Approximate values: calculated results with some random noise added.

Result for the vacancy–vacancy complex (V_O–V_Be) in wurtzite BeO, approximate hybrid DFT (HSE06) level, (2+/+) level's depth below the conduction band minimum: 9.0 eV.
The approximate hybrid DFT (HSE06) result for the (0/2−) level's depth below the conduction band minimum of a vacancy of O next to a vacancy of Zr in monoclinic ZrO2 (P21/c) (remark: the host may rearrange around v_O–v_Zr(0)) is 3.6 eV.
At the approximate hybrid DFT (HSE06) level, the (−/2−) level's depth below the conduction band minimum for the Mg–B complex (Mg_C–B_C) in cubic diamond (C) is 1.09 eV.
The (2+/+) level's depth below the conduction band minimum for the Ca–Ca complex (Ca_Al–Ca_Al) in sapphire (Al2O3) (remark: the host may rearrange around Ca_Al–Ca_Al(+2); the host may rearrange around Ca_Al–Ca_Al(+1)), according to approximate hybrid DFT (HSE06), is 7.22 eV.
For the donor ionization energy (+/0) of the Ga–Mn complex (Ga_i–Mn_Ga) in GaN (remark: Mn_Ga–Ga_i(+1) has rearranged away from the named sites; Mn_Ga–Ga_i(0) has rearranged away from the named sites; at or just beyond a band edge in HSE06), approximate hybrid DFT (HSE06) yields about -0.6 eV.
Density functional theory with approximate hybrid DFT (HSE06) puts the (−/2−) level's depth below the conduction band minimum for the vacancy–Sc complex (V_C–Sc_Si) in 4H-SiC at about -0.02 eV.
Q: What is the approximate hybrid DFT (HSE06) (+/−) level's depth below the conduction band minimum for Si at the Al position (Si_Al) in θ-Al2O3? A: about -0.02 eV.
Approximate PBE0 predicts the (−/2−) level's depth below the conduction band minimum for the vacancy–vacancy complex (V_F–V_F) in CaF2 (#225) (remark: at or just beyond a band edge in HSE06) to be about 0.3 eV.
The approximate hybrid DFT (HSE06) data give the (2−/4−) level's depth below the conduction band minimum for the H–vacancy complex (H_i–V_Al) in theta-Al2O3 (remark: v_Al–H_i(-4) may not be converged) as about 0.04 eV.
Based on approximate hybrid DFT (HSE06), the (0/−) level's depth below the conduction band minimum for the N–Al complex (N_O–Al_In) in bixbyite In2O3 is estimated at about 1.08 eV.
Approximate hybrid DFT (HSE06) puts the (3+/2+) level's depth below the conduction band minimum for the vacancy–C complex (V_N–C_B) in cubic BN (remark: C_B–v_N can rearrange into a lower defect; at or just beyond a band edge in HSE06) at 5.95 eV.
What does approximate hybrid DFT (HSE06) give for the (0/−) level's depth below the conduction band minimum of the Ti–Al complex (Ti_Hf–Al_Hf) in ferroelectric orthorhombic HfO2? about 4.90 eV.
Here the donor ionization energy (+/0) for Ta on Hf's site next to Zr on Hf's site in monoclinic HfO2 (P21/c) is given by approximate hybrid DFT (HSE06) as about 0.68 eV.
